Estimated by a model fitted to DFT

ML-predicted DFT-HSE06 predicts that a defect pair of Y at the Hf position and a K interstitial defect in hafnium(IV) oxide (Pca21, orthorhombic) has a binding energy Eb (positive if bound) for Y_Hf[0] + K_i[+1] → (Y_Hf–K_i)[+1] of 0.18 eV.

ML-estimated DFT-HSE06 predicts that a defect pair of Ti at the Hf position and a K interstitial defect in ordered Hf0.5Zr0.5O2 (Pc, monoclinic) (ordered alloy phase) has a binding energy Eb (positive if bound) for Ti_Hf[-2] + K_i[+1] → (Ti_Hf–K_i)[-1] of 0.9 eV.

ML-estimated DFT-HSE06 gives W on Al's site next to interstitial Cu in θ-Al2O3 (C2/m) (remark: shallow levels aren't counted) a (-2/-1) defect level above the top of the valence band of 6.4 eV.

ML-estimated DFT-HSE06 predicts that a defect pair of La at the Zr position and Sn at the Zr position in baddeleyite (zirconium(IV) oxide) (remark: shallow levels aren't counted) has a (-1/0) defect level above the top of the valence band of 0.93 eV.

estimated DFT-HSE06 predicts that a defect pair of Li at the In position and an In vacancy defect in bixbyite diindium trioxide (remark: shallow levels aren't counted) has a (-2/-1) defect level above the top of the valence band of 1.81 eV.

ML-estimated DFT-HSE06 gives a defect pair of Mg at the In position and a F interstitial defect in indium gallium zinc oxide (P2/m, monoclinic) (ordered alloy phase) a binding energy Eb (positive if bound) for n-type limit, EF = Ec of -0.19 eV.

estimated DFT-r2SCAN gives B migration by the interstitial mechanism in YF3 (Pnma) (orthorhombic, charge +3) a migration barrier of 1.23 eV.

ML-predicted DFT-r2SCAN predicts that Mo migration by the vacancy mechanism in SiC (P63mc) (4H, on Si's site, paired with a vacancy of Si, charge -1) has a migration barrier of 4.1 eV.

ML-predicted DFT-HSE06 predicts that Cd on Ga's site next to Ta on Ga's site in wurtzite GaN (P63mc) (remark: shallow levels aren't counted) has a (0/+1) defect level above the top of the valence band of 2.94 eV.

ML-estimated DFT-HSE06 gives a defect pair of Lu at the Ga position and Sc at the Ga position in gallium monophosphide a binding energy Eb (positive if bound) for p-type limit, EF = Ev of 0.01 eV.

ML-predicted DFT-HSE06 predicts that a defect pair of P at the Al position and an As vacancy defect in aluminium arsenide has a binding energy Eb (positive if bound) for neutral defects of 1.7 eV.

estimated DFT-HSE06 gives I migration by the vacancy mechanism in C (Fd-3m) (diamond-cubic, on C's site, paired with a vacancy of C, charge -1) a migration barrier of 10.12 eV.